Machine-learning estimates, not calculations

monoclinic hafnium(IV) oxide, Ag_{Hf}-Cd_{Hf} associate | ML-predicted HSE (remark: shallow levels aren't counted) | trap level E_t − E_v (3−/4−) 2.32 eV
4H-carborundum in #186, Li_{C}-N_{C} associate | ML-predicted HSE | complex binding energy for Fermi level at the valence band maximum (positive means attraction) -0.37 eV